Surrogate-model predictions

Task: estimate the ML-HSE06 hybrid DFT result for a Cr–N defect pair (Crᵢ–N(B)) in h-BN (remark: shallow levels aren't counted).
Answer: trap level Et − Ev (2+/+) 0.58 eV

Task: estimate the estimated HSE06 hybrid DFT result for a Si–F defect pair (Si(Sr)–F(O)) in antiferrodistortive SrTiO₃ (remark: shallow levels aren't counted).
Answer: trap level Et − Ev (3+/+) 3 eV

Task: estimate the surrogate HSE06 hybrid DFT result for a Ta–Ge defect pair (Ta(Zn)–Ge(Zn)) in cubic ZnSe (remark: shallow levels aren't counted).
Answer: trap level Et − Ev (+/0) 2.21 eV

Task: estimate the ML-predicted HSE06 hybrid DFT result for a Se–In defect pair (Se(O)–In(Hf)) in monoclinic HfO₂ (remark: shallow levels aren't counted).
Answer: trap level Et − Ev (+/-) 2.07 eV

Q: What does ML-estimated HSE06 hybrid DFT give for a Na–Al defect pair (Na(Sn)–Al(Sn)) in rutile SnO₂ (remark: shallow levels aren't counted)?
A: The trap level Et − Ev (3-/4-) is 2.56 eV.

Q: What does estimated HSE06 hybrid DFT give for a Co–Si defect pair (Coᵢ–Si(Zr)) in monoclinic ZrO₂ in P2₁/c, #14 (remark: shallow levels aren't counted)?
A: The trap level Et − Ev (-/2-) is 4.96 eV.

Task: estimate the estimated HSE06 hybrid DFT result for Si on C's site next to a vacancy of C in 3C-SiC in F-43m (remark: shallow levels aren't counted).
Answer: trap level Et − Ev (2+/0) 1.55 eV

Q: What does estimated HSE06 hybrid DFT give for a vacancy–P defect pair (V(Ga)–P(O)) in monoclinic Ga₂O₃ (remark: shallow levels aren't counted)?
A: The trap level Et − Ev (0/2-) is 3.21 eV.

Q: What does ML-predicted HSE06 hybrid DFT give for a Cl–O defect pair (Clᵢ–O(Si)) in zircon-type HfSiO₄ (remark: shallow levels aren't counted)?
A: The trap level Et − Ev (3+/2+) is 0.51 eV.

Q: What does surrogate HSE06 hybrid DFT give for a Sn–Fe defect pair (Sn(Zn)–Fe(Ga)) in InGaZnO₄ in P2/m, #10 (an ordered alloy) (remark: shallow levels aren't counted)?
A: The trap level Et − Ev (2+/+) is 1.97 eV.

Task: estimate the ML-HSE06 hybrid DFT result for Cl on O's site next to Mo on In's site in bixbyite In2O3 in Ia-3 (remark: shallow levels aren't counted).
Answer: trap level Et − Ev (4+/3+) 1.24 eV